Au$_3$Al$_2$Si$_4$ [C2/m, no. 12] by ML-DFT (PBEsol) → formation energy -0.09 eV per atom